Estimates for ideal, clean interfaces

Formula; Theory; Remark; Interface separation energy [J m⁻²]
tetragonal ZnGa2Te4(100) deposited on tetragonal PrOCl(001); surrogate r2SCAN+rVV10; -; 0.2
P63mc GaN(10-10) on F-43m CdSe(110); surrogate r2SCAN+rVV10; -; 0.72
cubic RuAl(100) deposited on cubic LuS(100); surrogate r2SCAN+rVV10; -; 3.35
R-3m Pt2Te3(0001) on Fm-3m CaS(100); surrogate r2SCAN+rVV10; this method failed a lab check: work of separation; 0.33
rhombohedral GeTe(11-20) deposited on orthorhombic Gd3GaO6(110); surrogate r2SCAN+rVV10; -; 0.47
cubic AlAs(100) deposited on tetragonal Ba2CaWO6(110); surrogate r2SCAN+rVV10; -; 1.9
hexagonal Ru(0001) deposited on cubic K(111); surrogate r2SCAN+rVV10; -; 1.3
P-4m2 AlGaAs2(100) [zincblende (110)] on F-43m InSb(110); surrogate r2SCAN+rVV10; -; 0.69
Pmn21 AgCd2GaS4(100) on P213 RuSi(110); surrogate r2SCAN+rVV10; -; 1.42
tetragonal CuAl2(101) deposited on hexagonal Ti(0001); surrogate r2SCAN+rVV10; -; 3.6
orthorhombic BaBr2(100) deposited on cubic RbCaF3(100); surrogate r2SCAN+rVV10; -; 0.44
cubic SrZrO3(100) deposited on cubic LuN(100); surrogate r2SCAN+rVV10; -; 1.45